Estimates for ideal, clean interfaces

a NiSi(001)/Pt(111) junction was studied in ML-estimated r²SCAN+rVV10, where its interface separation energy equals 4.18 J/m².
Within ML-estimated r²SCAN+rVV10, a NbRh3(111)/ZrAl3(001) junction is found to have an interface separation energy of 4.64 J/m².
Cmcm YGe(010) on P42/mnm ZnF2(101) was studied in ML-estimated r²SCAN+rVV10 (remark: this method failed a lab check: work of separation), where its interface separation energy equals 1.72 J/m².
Within ML-estimated r²SCAN+rVV10, a Cu2CdSnS4(001)/tetragonal ZrO2(001) junction is found to have an interface separation energy of 0.38 J/m².
a MgAl2C2(0001)/BaPdS2(010) junction was studied in ML-estimated r²SCAN+rVV10, where its interface separation energy equals 0.92 J/m².
Within ML-estimated r²SCAN+rVV10, a Ni3C(11-23)/Ru(0001) junction is found to have an interface separation energy of 4.68 J/m².
a ScAl3(110)/tetragonal GeO2(101) junction was studied in ML-estimated r²SCAN+rVV10 (remark: this method failed a lab check: work of separation), where its interface separation energy equals 3.19 J/m².
a V3Sb(111)/SrUO4(01-12) junction was studied in ML-estimated r²SCAN+rVV10 (remark: this method failed a lab check: work of separation), where its interface separation energy equals 3.18 J/m².